## SrAlGeO3(BO3) (P-3, No. 147)
ML-r2SCAN meta-GGA results
K0: 126 GPa